# Learned estimates of DFT results for known or invented materials

Calculations on LaNiGa2 (Cmcm) with ML-r²SCAN yield an intrinsic resistivity at 300 K of 47 μΩ·cm. With ML-r²SCAN, we obtain for SrNiCN (P4/nmm) an intrinsic resistivity at 300 K of 37.4 μΩ·cm. With ML-r²SCAN, we obtain for Ba2RhCu (P2/m) an intrinsic resistivity at 300 K of 38.1 μΩ·cm. With ML-PBEsol+SOC, we obtain for ThTl3 (Pm-3m) an intrinsic resistivity at 300 K of 21.3 μΩ·cm. With ML-PBEsol+SOC, we obtain for TaN2 (P6/mmm) an intrinsic resistivity at 300 K of 34.4 μΩ·cm. With ML-PBEsol+SOC, we obtain for LaZnBi2 (Imm2) an intrinsic resistivity at 300 K of 54 μΩ·cm. Calculations on NaTi7W2N11 (P2) with ML-GGA-PBEsol yield an intrinsic resistivity at 300 K of 56 μΩ·cm. With ML-r²SCAN, we obtain for Ba8Sr6Pt (R-3) an intrinsic resistivity at 300 K of 78 μΩ·cm. With ML-r²SCAN, we obtain for Y6Mg23P (Fm-3m) an intrinsic resistivity at 300 K of 70 μΩ·cm. With ML-GGA-PBEsol, we obtain for TiNb3Ga2 (Cmmm) an intrinsic resistivity at 300 K of 50 μΩ·cm. Calculations on La6Y10Mn3Si10B18 (Pbam) with ML-r²SCAN yield an intrinsic resistivity at 300 K of 129 μΩ·cm. With ML-r²SCAN, we obtain for Sc4O3N (Pm-3m) an intrinsic resistivity at 300 K of 18.7 μΩ·cm.